Predictions of a model fitted to DFT for known or invented materials (not calculations).

We ran ML-DFT (r2SCAN) on NaSrMg in P3m1 and found that its modulus of rigidity is 7.0 GPa.
When Pd3Ba2Ge5 (010) in Ibam is calculated with ML-DFT (r2SCAN), the E_surf is 0.76 J/m^2.
We ran ML-r2SCAN+rVV10 on Er2SrTe4 in Pnma (remark: 4f levels left out) and found that its estimated band gap Eg is 1.08 eV.
When amorphous Al2O3–B2O3–SiO2–La2O3 (44.5 mol% Al2O3, 19.3 mol% B2O3, 31.9 mol% SiO2, 4.2 mol% La2O3) is calculated with ML-r2SCAN+rVV10 (remark: a learned potential made the glass), the mass density is 2.91 g/cm³.
When ScSbO3 in C2/c is calculated with ML-DFT (r2SCAN), the electronic contribution to the dielectric constant is 4.68.
When Bi3NbO7 in C2221 is calculated with ML-DD-r2SCANH with spin-orbit coupling, the estimated band gap Eg is 3.10 eV.
We ran ML-DFT (r2SCAN) on Pt3Mg2Sc3 in P6_3/mcm and found that its bulk modulus B is 106 GPa.
When AgCdTaS4 in I-4 is calculated with ML-r2SCAN+rVV10, the bulk modulus B is 31.1 GPa.
We ran ML-DFT (r2SCAN) on CaThB2O6 in R-3 and found that its modulus of rigidity is 45.7 GPa.
When GaNbMn2O6 in P1 is calculated with ML-r2SCAN+U, the electron band mass is 2.32 m0.
We ran ML-r2SCAN+U on ScCo8O16P3F4 in P1 and found that its formation energy is -2.09 eV/atom.
We ran ML-DFT (r2SCAN) on WBaGe3 (010) in Cmmm and found that its E_surf is 0.56 J/m^2.
We ran ML-r2SCAN+rVV10 on a two-layer VTe2Br2 slab (remark: this method failed a lab check) and found that its work of separation W_sep is 0.240 J/m^2.
When amorphous Ge44Te37S19 (at.%) is calculated with ML-r2SCAN+rVV10 (remark: a learned potential made the glass), the Young's modulus is 26.9 GPa.
When amorphous Sb21Te4Se69S6 is calculated with an ML model of a learned potential, the mass density is 4.77 g/cm³.
When MgZnH2O2F2 in P212121 is calculated with ML-DFT (r2SCAN), the modulus of rigidity is 34.9 GPa.